Estimated by a model fitted to DFT

1. monoclinic ZrO2, Li atom occupying a Zr site next to Sc on the Zr site: ML-HSE06 (remark: shallow levels aren't counted) E_C − ε(-1/-2) 3.79 eV
2. bulk 2H-MoS2, Zn replacing a Mo atom beside a Si atom occupying a S site: estimated HSE06 (remark: shallow levels aren't counted) distance of the -2/-3 level below the conduction band 0.12 eV
3. α-quartz SiO2, one Be atom in place of a host Si atom in the first coordination shell of substitutional N on the O site: ML-predicted HSE06 (remark: shallow levels aren't counted) ε(0/-1) measured down from the conduction band edge 4.63 eV
4. Hf0.5Zr0.5O2 in hafnia's polar orthorhombic form, with Hf and Zr in alternate (001) planes, first-neighbour pair formed by the Hf interstitial and a vacancy left by a missing O atom: ML-estimated HSE06 (remark: shallow levels aren't counted) +4/+2 transition level relative to the CBM (downward) 2.06 eV